Estimated by a model fitted to DFT

surrogate HSE06 gives a Nb_Hf substitution next to substitutional niobium on the hafnium sublattice in monoclinic HfO2 (remark: shallow levels aren't counted) a CBM-referenced depth of ε(-1/-2) of 0.89 eV.
surrogate HSE06 gives the As-on-Ga substitution and one Fe atom in place of a host Ga atom on neighbouring sites in ZB GaAs (remark: shallow levels aren't counted) a ε(0/-1) measured down from the conduction band edge of 0.23 eV.
surrogate HSE06 gives a complex of a scandium atom occupying a tungsten site and a strontium atom occupying a tungsten site in bulk 2H-WS2 (remark: shallow levels aren't counted) a -1/-2 transition level relative to the CBM (downward) of 0.65 eV.